Wherever a method is named below, the value is a machine-learned estimate of what it would give, not a calculation or measurement. Some random noise has been added.

In this work, the impurity-modified work of separation for YTaO<sub>4</sub>(010) covered first with 8.4e14 atoms/cm² of S and then with Pd(001) (remark: not checked against measurements) at the ML-r2SCAN level is about 0.09 J m-2.
Going by ML-r2SCAN, the work of adhesion (energy per area to part the interface into relaxed surfaces, leaving the impurity where the energy is lower) for an overlayer of Pb(111) on B-terminated TaB<sub>2</sub>(0001) with 2.7e14 atoms/cm² of Mn at the buried interface (remark: not checked against measurements) should be about 1.34 J m-2.
Within the ML-r2SCAN+rVV10 approximation, the work of separation for the NiAl(110)-on-LaAlO<sub>3</sub>(10-10) interface carrying 3/4 ML of Cl (remark: this method failed a lab check: a work of adhesion's change between two substrates) takes the value 0.3 J m-2.
Within ML-r2SCAN, the film-substrate work of separation (including relaxation, with the impurity remaining on the surface where it is more stable) for RuAl(110) on ScB<sub>2</sub>(10-11) with O at a coverage of 0.43 ML where the two meet (remark: not checked against measurements) comes to 0.75 J m-2.
As for Ba(110) on Sc<sub>2</sub>O<sub>3</sub>(110) with 9.5e14 atoms/cm² of Zr trapped beneath the film (remark: not checked against measurements), the relaxed work of adhesion with ML-r2SCAN comes out at about 1.25 J m-2.
At the ML-HSE06 level, the binding energy (positive if they attract) (between neutral defects) for an indium vacancy next to a zirconium-on-gallium substitution in CuAu-I ordered InGaAs2 (No. 115, modeled as an ordered alloy) is 0.8 eV.
The ML-r2SCAN prediction for the interface segregation energy of an extra Mo atom between lattice sites in the interfacial region of NbH<sub>2</sub> (relaxed from COD 9009022)/Si(110) (remark: an idealized interface) is -1.8 eV.
For a vacancy decorated with one Te and three In on adjacent substitutional sites in α-Ge, ML-HSE06 gives the total complex binding energy (summed formation energies of the neutral constituents minus that of the neutral cluster) as about 5.6 eV.
The ML-HSE06 number for the pair binding energy (neutral pair from neutral constituents, energy cost of separating the pair) of the Sn–Ta complex (Sn_{Ge}–Ta_{i}) in zinc-blende Si0.5Ge0.5 (an ordered alloy) is 0.1 eV.
Method: ML-r2SCAN; property: relaxed work of adhesion; structure: Ir(111) in contact with baddeleyite-structured HfO<sub>2</sub>(111) across an interface containing a sheet density of 8.2e14 B atoms per cm² (remark: not checked against measurements); value: about 1.4 J m-2.
In the ML-HSE06 description of the complex formed by a cadmium atom occupying a gallium lattice site and a bismuth atom occupying a nitrogen lattice site in wurtzite gallium nitride, the binding energy (positive if they attract) (between neutral defects) is 1.4 eV.
If ML-r2SCAN+rVV10 is used for the TiAl(101)-on-CaO(001) interface carrying Al at a coverage of 0.60 ML (remark: this method failed a lab check: a work of adhesion's change between two substrates), the resulting work of separation (relaxed, with the impurity staying on whichever surface gives the lower energy) is 1.1 J m-2.
Next is the interface between Nb(110) and YF<sub>3</sub>(010) containing 8.4 F atoms per square nanometre (remark: this method failed a lab check: a work of adhesion's change between two substrates), where ML-r2SCAN+rVV10 puts the relaxed separation work (lower of the values for leaving the impurity on the film or on the substrate) at about 0.6 J m-2.
